Neural-network predictions for real and hypothetical materials

Formula & Functional & Interfacial energy γ [J/m^2] \\
\hline
film of Pd2Ge on SiGe(100) & ML-r2SCAN & 0.73 \\
film of HfNi2Ga on InGaP2(001) & ML-r2SCAN & 0.25 \\